ML-r2SCAN+rVV10 with HSE06 band edges predicts that CaO₂H₂(0001) on top of CaAl₄O₇(100) has a band offset VBM(CaO₂H₂) − VBM(CaAl₄O₇) of -0.2 eV.
ML-r2SCAN+rVV10 with HSE06 band edges gives PtS₂(0001) on top of cubic GaN(110) a band offset VBM(PtS₂) − VBM(GaN) of 0.5 eV.